These calculated values have been blurred a little, so none is exact

approximate HSE06 gives Mg occupying one Al site and one H atom in an interstitial position side by side in wurtzite AlN (P63mc) an energy lowering upon pairing, Mg_Al(-1) + H_i(+1) → Mg_Al–H_i(0) of 0.82 eV.
approximate HSE06 gives an O_S substitution beside substitutional nitrogen on the sulfur sublattice in bulk 2H-WS2 (remark: N_S–O_S(0) has its parts in two layers) a binding energy of the neutral pair of 0.19 eV.